{"compound": "CrYbHgS4", "space_group": "I-4", "method": "ML-DFT-r2SCAN", "volume dependence of the magnetic moment, ∂ln m/∂ln V": 0.39}
{"compound": "NbCr3RhO11", "space_group": "Pca2_1", "method": "ML-r²SCAN+U and HSE06", "optical anisotropy Δn": 0.219}
{"compound": "In4Sb3Se", "space_group": "I-42m", "method": "ML-r²SCAN+rVV10", "modulus of elasticity in tension [GPa]": 26.3}
{"compound": "Ba2CaCuF8", "space_group": "P-1", "system": "at 300 K", "method": "ML-DFT-r2SCAN", "median mean free path of heat-carrying phonons [nm]": 9.8}